Machine-learning estimates for known or invented materials (not first-principles results)

| Formula | Space group | Method | Valence-band spin splitting Δ_v [meV] |
|---|---|---|---|
| Ca2Na2Se3 | P2_1/c | ML-r²SCAN + SOC | 0.0 |
| Ge3O3N2 | Cmc2_1 | ML-r²SCAN + SOC | 0.1 |
| TiNa2K4Ge4O13 | P4nc | ML-r²SCAN + SOC | 0.0 |
| Rb28NaLi8Br37 | R3m | ML-r²SCAN + SOC | 0.0 |
| Hf2H7N3O3 | Pna2_1 | ML-r²SCAN + SOC | 0.1 |
| BiCuSe2 | Pnma | ML-r²SCAN + SOC | 0.0 |
| hexagonal BaH2 | - | ML-r²SCAN + SOC | 0.0 |
| CaLaHfB3N6 | P-1 | ML-r²SCAN + SOC | 0.0 |
| Ti3La2O9 | Pnma | ML-r²SCAN + SOC | 0.0 |
| ZnCoB4Pb2O10 | P-1 | ML-r²SCAN + SOC | 0.0 |
| CaMn3Br8 | R-3m | ML-r²SCAN + SOC | 0.0 |
| PtZn4Cs2F14 | P-31c | ML-r²SCAN + SOC | 0.0 |
| Cd2PaTl3Te6 | C2/m | ML-r²SCAN + SOC | 0.0 |
| TiCu2Tl2S4 | C2/m | ML-r²SCAN + SOC | 0.0 |
| YO2H2Br | P2_1/m | ML-r²SCAN + SOC | 0.0 |
| NaCs2BAs2 | Ibam | ML-r²SCAN + SOC | 0.0 |
| CuY2S4 | P2_1/c | ML-r²SCAN + SOC | 0.0 |
| AlNb2ScRa4O12 | R-3m | ML-r²SCAN + SOC | 0.0 |
| C24H30Br4NiO2 | P-1 | ML-r²SCAN + SOC | 0.0 |
| SnMg2O4 | Pccn | ML-r²SCAN + SOC | 0.0 |
| Ge9H7BrO2 | P1 | ML-r²SCAN + SOC | 8.7 |
| MgPt(GaO3)2 | R-3 | ML-r²SCAN + SOC | 0.0 |
| KTa3O12Te2 | Pbcm | ML-r²SCAN + SOC | 0.0 |
| TlZrO5Nb | Pna2_1 | ML-r²SCAN + SOC | 0.3 |
| C20H17GeN | P-1 | ML-r²SCAN + SOC | 0.0 |
| LaNaK2Br6 | P2_1/c | ML-r²SCAN + SOC | 0.0 |
| AuCaF5 | C2/c | ML-r²SCAN + SOC | 0.0 |
| C3H6GaI2NS2 | C2/c | ML-r²SCAN + SOC | 0.0 |
| Y2PoTe2 | Immm | ML-r²SCAN + SOC | 0.0 |
| RhAg4Cl7 | C2/m | ML-r²SCAN + SOC | 0.0 |
| TcKRbH9 | Pnma | ML-r²SCAN + SOC | 0.0 |
| Sr4AsTe2Cl | I4/mmm | ML-r²SCAN + SOC | 0.0 |